Ta4Ni2C (Fd-3m) | ML-DFT (PBEsol) | incompressibility 255 GPa
P3 S1 Se4 Y8 (R-3m) | ML-r2SCAN meta-GGA | incompressibility 86 GPa
Fe4Co3Al (P4/mbm) | ML-r2SCAN meta-GGA | incompressibility 185 GPa
Si4C4HF (P3m1) | ML-r2SCAN meta-GGA | incompressibility 83 GPa
W2Fe2O9 (P21/c) | ML-r2SCAN meta-GGA | incompressibility 131 GPa
Ca5PtSi2 (I4/mcm) | ML-r2SCAN meta-GGA | incompressibility 44.1 GPa
NaAlSiO4 (Pc) | ML-r2SCAN meta-GGA | incompressibility 60 GPa
K2Y2Ga2OS6 (P-31m) | ML-r2SCAN meta-GGA | incompressibility 43.1 GPa
Mg3 Na1 O16 Si1 Ti7 (P1) | ML-r2SCAN+U | incompressibility 149 GPa
Fe2TiS4 (P-3m1) | ML-r2SCAN meta-GGA | incompressibility 37.4 GPa
IrCu2Zn2 intermetallic (C2/c) | ML-r2SCAN meta-GGA | incompressibility 166 GPa
NdSc2Ta26SiN27 (Fm-3m) | ML-r2SCAN meta-GGA | incompressibility 328 GPa
PdS4 (C2/m) | ML-r2SCAN meta-GGA | incompressibility 25.3 GPa
Hf12Ta3Nb3Sn8C12 (I-4) | ML-r2SCAN meta-GGA | incompressibility 157 GPa
Ta2Ag2Al2C (tantalum silver aluminum carbide) (R-3m) | ML-r2SCAN meta-GGA | incompressibility 144 GPa
TiSn15S32 (titanium tin sulfide) (R-3m) | ML-r2SCAN meta-GGA | incompressibility 35.6 GPa